Surrogate-model predictions

- I41/amd ThCl4(101) on Fm-3m CaO(100): ML-r²SCAN+rVV10 ideal work of separation (W<sub>sep</sub>) 0.31 J m-2
- 413 MAX phase AlTi<sub>4</sub>N<sub>3</sub>(0001)/rhombohedral Y<sub>2</sub>C(0001) interface: ML-r²SCAN+rVV10 ideal work of separation (W<sub>sep</sub>) 2.92 J m-2
- tetragonal Cu<sub>2</sub>ZnSnSe<sub>4</sub>(001)/trigonal La<sub>2</sub>O<sub>2</sub>Se(01-11) interface: ML-r²SCAN+rVV10 ideal work of separation (W<sub>sep</sub>) 0.9 J m-2
- bcc Na(100)/β-NaN<sub>3</sub>(01-12) interface: ML-r²SCAN+rVV10 (remark: this method failed a lab check: work of separation) ideal work of separation (W<sub>sep</sub>) 0.36 J m-2
- Im-3m Fe(110) on Cmcm VB(010): ML-r²SCAN+rVV10 ideal work of separation (W<sub>sep</sub>) 6.07 J m-2
- hexagonal InN(11-20)/rhombohedral MoS<sub>2</sub>(0001) interface: ML-r²SCAN+rVV10 ideal work of separation (W<sub>sep</sub>) 0.44 J m-2
- Au(001) on Si-ended RuSi(111) (caesium chloride structure): ML-r²SCAN+rVV10 (remark: this method has passed no lab check, and failed one on pairs that react) separation work 2.76 J m-2
- F-43m ScNiSb(110) on P42/mnm MgF2(110): ML-r²SCAN+rVV10 ideal work of separation (W<sub>sep</sub>) 0.52 J m-2
- D03 Fe<sub>3</sub>Al(110)/orthorhombic VB(010) interface: ML-r²SCAN+rVV10 ideal work of separation (W<sub>sep</sub>) 5.46 J m-2
- trigonal MgCl<sub>2</sub>(0001)/tetragonal Pr<sub>2</sub>O<sub>2</sub>Te(101) interface: ML-r²SCAN+rVV10 ideal work of separation (W<sub>sep</sub>) 0.23 J m-2
- rhombohedral HgIn(11-20)/cubic MgPd(110) interface: ML-r²SCAN+rVV10 ideal work of separation (W<sub>sep</sub>) 1.8 J m-2
- Fe(110) in contact with PbO(001): ML-r²SCAN+rVV10 (remark: this method failed a lab check: a work of adhesion's change between two substrates) separation work 1.08 J m-2
- orthorhombic SrRuO<sub>3</sub>(010)/cubic LiBr(100) interface: ML-r²SCAN+rVV10 (remark: this method failed a lab check: work of separation) ideal work of separation (W<sub>sep</sub>) 1.15 J m-2
- cubic LaRu<sub>2</sub>(110)/cubic Dy<sub>2</sub>O<sub>3</sub>(110) interface: ML-r²SCAN+rVV10 (remark: this method failed a lab check: work of separation) ideal work of separation (W<sub>sep</sub>) 2.07 J m-2
- rhombohedral KPrTe<sub>2</sub>(0001)/tetragonal LaOF(101) interface: ML-r²SCAN+rVV10 ideal work of separation (W<sub>sep</sub>) 0.31 J m-2
- cubic YSb(100)/TiO<sub>2</sub>(110) [P4<sub>2</sub>/mnm] interface: ML-r²SCAN+rVV10 (remark: this method failed a lab check: work of separation) ideal work of separation (W<sub>sep</sub>) 0.99 J m-2
- rock-salt TbN(100)/rhombohedral Fe<sub>2</sub>O<sub>3</sub>(0001) interface: ML-r²SCAN+rVV10 ideal work of separation (W<sub>sep</sub>) 2.29 J m-2
- cubic SrTiO<sub>3</sub>(110)/cubic NaBr(100) interface: ML-r²SCAN+rVV10 ideal work of separation (W<sub>sep</sub>) 0.41 J m-2
- Fm-3m BaSe(100) on P4/nmm BiOF(001): ML-r²SCAN+rVV10 ideal work of separation (W<sub>sep</sub>) 0.47 J m-2
- I41md TaAs(001) on Cmc21 WP2(010): ML-r²SCAN+rVV10 ideal work of separation (W<sub>sep</sub>) 3.61 J m-2
- Cmcm CrB(021) on F-43m GaP(110): ML-r²SCAN+rVV10 (remark: this method failed a lab check: work of separation) ideal work of separation (W<sub>sep</sub>) 3.27 J m-2
- monoclinic ZrSe<sub>3</sub>(001)/cubic CaS(100) interface: ML-r²SCAN+rVV10 ideal work of separation (W<sub>sep</sub>) 0.32 J m-2
- hexagonal ZrB<sub>2</sub>(0001)/tetragonal CaHCl(001) interface: ML-r²SCAN+rVV10 (remark: this method failed a lab check: work of separation) ideal work of separation (W<sub>sep</sub>) 0.52 J m-2
- hexagonal Ta<sub>5</sub>N<sub>6</sub>(0001)/cubic TbHg(110) interface: ML-r²SCAN+rVV10 ideal work of separation (W<sub>sep</sub>) 2.71 J m-2